Surrogate-model predictions

| crystal | method | remark | interfacial work of separation [J/m^2] |
|---|---|---|---|
| I4/mcm Cr5B3(101) on Pm-3m CuAu3(110) | ML-estimated r²SCAN+rVV10 | - | 3.5 |
| cubic TaIr3(110) deposited on fluorite CaF2(110) | ML-estimated r²SCAN+rVV10 | this method failed a lab check: work of separation | 1.4 |
| cubic Ge(111) deposited on cubic TlBr(110) | ML-estimated r²SCAN+rVV10 | - | 0.7 |
| tetragonal Sn(100) deposited on CsCl-type TlCl(110) | ML-estimated r²SCAN+rVV10 | this method failed a lab check: work of separation | 0.4 |
| trigonal Ti2O(0001) deposited on ferroelectric orthorhombic ZrO2(110) | ML-estimated r²SCAN+rVV10 | this method failed a lab check: work of separation | 3.1 |
| β-W(100) deposited on cubic CaTe(100) | ML-estimated r²SCAN+rVV10 | this method failed a lab check: work of separation | 1.4 |
| ZrSi2-type HfGe2(010) deposited on chalcopyrite CaGeN2(001) | ML-estimated r²SCAN+rVV10 | this method failed a lab check: work of separation | 2.5 |
| Pnma HfSi(210) on Pnma NiSi(001) | ML-estimated r²SCAN+rVV10 | - | 3.3 |
| D03 LaMg3(110) deposited on hexagonal WN(0001) | ML-estimated r²SCAN+rVV10 | - | 4.5 |
| tetragonal CoSn2(100) deposited on hexagonal LiO(0001) | ML-estimated r²SCAN+rVV10 | this method failed a lab check: work of separation | 0.8 |
| rhombohedral PdCoO2(0001) deposited on orthorhombic FeAl3Si2(110) | ML-estimated r²SCAN+rVV10 | - | 5.1 |
| cubic HfW2(111) deposited on bcc Ta(110) | ML-estimated r²SCAN+rVV10 | - | 6.1 |
| Ce(001) on a Ga-terminated 211 MAX-structured Ti2GaC(0001) substrate | ML-estimated r²SCAN+rVV10 | this method has passed no lab check, and failed one on pairs that react | 2.8 |
| cubic ScSb(100) deposited on hexagonal PtSn(10-10) | ML-estimated r²SCAN+rVV10 | - | 1 |
| orthorhombic ScGe(001) deposited on body-centered tetragonal In(101) | ML-estimated r²SCAN+rVV10 | - | 1.3 |
| R-3m RbPrSe2(10-14) on R-3m RbHoS2(10-11) | ML-estimated r²SCAN+rVV10 | - | 0.5 |
| tetragonal Sn(110) deposited on tetragonal FePt(001) | ML-estimated r²SCAN+rVV10 | - | 3 |
| orthorhombic BaPd(010) deposited on L12 ThRh3(110) | ML-estimated r²SCAN+rVV10 | - | 2.1 |
| B2 TiRe(100) deposited on cubic Cu3Au(100) | ML-estimated r²SCAN+rVV10 | - | 4.2 |
| P-3m1 Ni2In3(01-11) on R-3m CuGaO2(01-12) | ML-estimated r²SCAN+rVV10 | this method failed a lab check: work of separation | 0.9 |
| Fm-3m PtSn2(111) on I4/mcm Ta2Si(112) | ML-estimated r²SCAN+rVV10 | - | 2.7 |
| I41/amd WB(001) on P213 PtAl(100) | ML-estimated r²SCAN+rVV10 | - | 3.3 |
| Ce(001) on a rock salt-structured NaCl(001) substrate | ML-estimated r²SCAN+rVV10 | this method failed a lab check: a work of adhesion's change between two substrates | 0.4 |
| trigonal Co2AlSi2(11-20) deposited on B2 ErMg(110) | ML-estimated r²SCAN+rVV10 | - | 3.1 |
| rhombohedral NaHoS2(0001) deposited on HfO2(010) [Pbca] | ML-estimated r²SCAN+rVV10 | - | 0.6 |
| cubic Mo3Si(100) deposited on MoSi2-type TaNi2(001) | ML-estimated r²SCAN+rVV10 | - | 4.9 |
| Pm-3m LiTl(110) on Pnma Fe3C(010) | ML-estimated r²SCAN+rVV10 | - | 2.1 |
| Fd-3m NdPt2(110) on Cmc21 Sr2Nb2O7(010) | ML-estimated r²SCAN+rVV10 | this method failed a lab check: work of separation | 1.4 |
| Pnma IrGe(011) on Fm-3m La(100) | ML-estimated r²SCAN+rVV10 | - | 3.5 |
| Pnma Sr3SiO(010) on Fm-3m KBr(100) | ML-estimated r²SCAN+rVV10 | - | 0.4 |
| hexagonal NbB2(0001) deposited on cubic CoSi2(111) | ML-estimated r²SCAN+rVV10 | - | 4.5 |
| fcc Ag(111) deposited on bcc Li(111) | ML-estimated r²SCAN+rVV10 | - | 1.6 |